Compound  Space group  Case  Method  Work function [eV]
ScHf3N4  R-3m  (01-15) slab  ML-r2SCAN  2.7
MgAg2Sb  P4/mmm  (110) slab  ML-PBEsol  4.3
Th3Au4  R-3  (10-10) slab  ML-r2SCAN+rVV10  3.6
MgNiSi  P4/nmm  (001) slab  ML-PBEsol  3.3